Neural-network predictions for known or invented materials (not first-principles results)

Zr3TlO in Cmcm, (021) surface | ML-r²SCAN | WF 3.66 eV
Sc5Cu4Ag in P4/mmm, (100) surface plane | ML-r2SCAN+rVV10 | WF 3.71 eV
Ca2Al in Pnma, (001) surface plane | ML-r²SCAN | WF 2.80 eV
TaIr4 in R-3m, (0001) surface plane | ML-r²SCAN | WF 5.28 eV